Estimated by a model fitted to DFT

ML-r²SCAN+rVV10 predicts that Im-3m Na(110) on P21/m MoTe2(001) has a W_sep of 0.84 J/m2.